Rough figures, taken from calculations and perturbed at random

Formula	Space group	System	Theory	Remark	(2-/3-) thermodynamic transition level above the valence band edge [eV]
o-HfO2	No. 29	pair made of a F-for-O substitution and a Si-for-Hf substitution	approximate HSE06	some electrons of F_O–Si_Hf(-2) may be the host's own; some electrons of F_O–Si_Hf(-3) may be the host's own	5.6